ML-r2SCAN gives Y<sub>4</sub>ZrN [No. 74] a K/μ of 1.77.
ML-r2SCAN gives V<sub>2</sub>S<sub>3</sub> [No. 182] a K/μ of 1.218.
ML-r2SCAN predicts that MgNi<sub>2</sub>Pt<sub>5</sub> [No. 139] has a K/μ of 2.37.
ML-r2SCAN predicts that ZrFeSn2 [Pbam] has a K/μ of 1.75.
ML-r2SCAN gives SrLaBiO4 [Imma] a K/μ of 3.63.
ML-r²SCAN+U gives Mn<sub>3</sub>SbF<sub>6</sub> [No. 14] a K/μ of 3.92.
ML-r2SCAN predicts that DyCoSb [No. 216] has a K/μ of 1.69.
ML-r2SCAN predicts that Rh<sub>6</sub>AgIn<sub>5</sub> [No. 65] has a K/μ of 2.38.
ML-r2SCAN predicts that LaYCN<sub>2</sub>O<sub>2</sub> [No. 8] has a K/μ of 4.04.
ML-r2SCAN gives Y2Mg3Mn2Nb3Al10 [Pmm2] a K/μ of 1.34.
ML-r2SCAN gives Sr3Ni4In2 [C2/m] a K/μ of 2.33.
ML-r2SCAN predicts that Y<sub>3</sub>Mg<sub>3</sub>Rh<sub>2</sub>Au [No. 189] has a K/μ of 2.87.
ML-r2SCAN predicts that SrZnP [P4/mmm] has a K/μ of 1.87.
ML-r2SCAN gives AgAu<sub>2</sub>Zn<sub>3</sub> [No. 65] a K/μ of 5.10.
ML-r2SCAN predicts that NiIr<sub>4</sub>Ga<sub>3</sub> [No. 139] has a K/μ of 2.51.
ML-r2SCAN predicts that La<sub>5</sub>ZrSi<sub>2</sub> [No. 63] has a K/μ of 1.93.